Estimated by a model fitted to DFT

| Formula | Functional | Remark | Work of separation per unit area [J/m^2] |
|---|---|---|---|
| Fe₃Al(110)/K₂SiF₆(110) | ML-estimated r²SCAN+rVV10 | this method failed a lab check: work of separation | 0.5 |
| CoB(210)/Ti₅Si₃(101̄1) | ML-estimated r²SCAN+rVV10 | - | 4.3 |
| Hf₃Al₃C₅(0001)/HfSi₂(001) | ML-estimated r²SCAN+rVV10 | - | 2.5 |
| IrO₂(110)/V₂B₃(010) | ML-estimated r²SCAN+rVV10 | - | 4.5 |